# Predictions of a model fitted to DFT for materials that may not exist (not simulated directly)

We ran ML-HSE06 + spin-orbit coupling on In0.9375Ga0.0625P/InAs0.5625P0.4375 on GaSb(001) (remark: this method failed a lab check) and found that its hole barrier from the first layer into the second is -0.10 eV.
We ran ML-HSE06 + spin-orbit coupling on the Si/Si<sub>1−x</sub>Ge<sub>x</sub> (x = 0.28125) interface grown on Si<sub>0.5</sub>Ge<sub>0.5</sub>(001) (remark: this method failed a lab check) and found that its hole barrier from the first layer into the second is -0.13 eV.
We ran ML-HSE06 + spin-orbit coupling on the MgTe/Hg<sub>x</sub>Cd<sub>1−x</sub>Te (x = 0.375) interface grown on MgS(110) (remark: this method failed a lab check) and found that its hole barrier from the first layer into the second is -0.99 eV.
We ran ML-HSE06 + spin-orbit coupling on InAs/In0.25Al0.75As0.25Sb0.75 on InP(001) (remark: this method failed a lab check) and found that its hole barrier from the first layer into the second is -0.31 eV.
When InP0.8125Sb0.1875/InP on InP(001) is calculated with ML-HSE06 + spin-orbit coupling (remark: this method failed a lab check), the hole barrier from the first layer into the second is 0.49 eV.
When the Si<sub>1−x</sub>Ge<sub>x</sub> (x = 0.3125)/Si<sub>0.71875</sub>Ge<sub>0.1875</sub>Sn<sub>0.09375</sub> interface grown on Si(001) is calculated with ML-HSE06 + spin-orbit coupling (remark: this method failed a lab check), the hole barrier from the first layer into the second is -0.23 eV.
We ran ML-HSE06 + spin-orbit coupling on the Al<sub>x</sub>Ga<sub>1−x</sub>As (x = 0.875)/InAs<sub>1−x</sub>Sb<sub>x</sub> (x = 0.0625) interface grown on GaSb(110) (remark: this method failed a lab check) and found that its hole barrier from the first layer into the second is -0.22 eV.
We ran ML-HSE06 + spin-orbit coupling on the Hg<sub>x</sub>Zn<sub>1−x</sub>Te (x = 0.6875)/CdTe interface grown on CdTe(001) (remark: this method failed a lab check) and found that its hole barrier from the first layer into the second is 0.39 eV.